According to ML-r²SCAN, thorium magnesium boride (ThMg35B72) [P6/mmm] has a cohesive energy of 4.92 eV per atom.

According to ML-r²SCAN, calcium selenide (Ca4Se5) [I-4m2] has a cohesive energy of 4.26 eV per atom.

According to ML-r²SCAN, the Ca-Ta-Zn compound Ca2TaZn [P21/m] has a cohesive energy of 3.25 eV per atom.

According to ML-r²SCAN, the Sr-Mg-Au-Sn compound SrMgAuSn [R3m] has a cohesive energy of 3.16 eV per atom.